Within ML-r2SCAN+U shifted to the HSE06 gap, CuZnO2 [P63/mmc] is found to have an estimated offset of the absorption onset above the band gap of 0.330 eV.
Within ML-r2SCAN+U shifted to the HSE06 gap, BaCrFMgO4 [No. 15] is found to have an estimated offset of the absorption onset above the band gap of 0.083 eV.